ML estimates for possibly hypothetical materials (not first-principles results).

1. β-ScInO3/β-(AlxGa1−x)2O3 (x = 0.25) heterojunction, strained to β-Al0.5Ga1.5O3 (−201): an ML model of a dielectric-dependent hybrid+SOC (remark: this method failed a lab check) conduction-band edge of the second layer above that of the first layer -0.05 eV
2. monoclinic LuIn2Co3H18 (space group C2/c): ML-r2SCAN electron effective mass m* 1.33 mₑ
3. trigonal Li4Ca3CdGa4F24 (space group P-31c): ML-r2SCAN E_form -3.30 eV atom⁻¹
4. NiAl (111) on top of MgI2 (0001): ML-r²SCAN+rVV10 with HSE06 band edges (remark: this method failed a lab check) Schottky barrier Φn 1.01 eV
5. amorphous SiSrOxNy (Si:Sr = 88:12, O:N = 84:16): ML-r2SCAN (remark: a learned potential made the glass) static relative permittivity 5.84
6. Ni2In on β-Ga2O3(100): ML-r²SCAN with HSE06 band edges (remark: this method failed a lab check) Schottky barrier Φn 0.38 eV
7. tetragonal LaGa7Ru2Pt2 (space group P-4m2): ML-r2SCAN B0 139 GPa
8. InAs1−xPx (x = 0.5625)/InxAl1−xSb (x = 0.125) heterojunction, strained to InP (001): ML-HSE06+SOC (remark: this method failed a lab check) valence-band edge of the first layer above that of the second layer -0.73 eV
9. rhombohedral TmTa5B12 (space group R-3m): ML-PBEsol+SOC electrical resistivity at 300 K 11.4 micro-ohm cm
10. amorphous Co0.71Sc0.16Ta0.13: ML-r2SCAN (remark: a learned potential made the glass) energy of formation ΔEf -0.01 eV atom⁻¹
11. CaHf2ZnCo2O9 (space group P-3m1), neutral O vacancy, O-rich: ML-r2SCAN defect formation energy 3.91 eV
12. film of ThN (111) on TiP2S6 (110): ML-r²SCAN+rVV10 (remark: this method failed a lab check) interfacial work of separation 2.85 J/m^2